Ca1 H4 Na2 O4 (Pna2_1, orthorhombic)
functional: ML-r2SCAN shifted to the HSE06 gap
optical anisotropy Δn in the long-wavelength limit: 0.009

Ca1 Gd4 O7 (P-1, triclinic)
functional: ML-r2SCAN+SOC
conduction-band spin splitting: 0 meV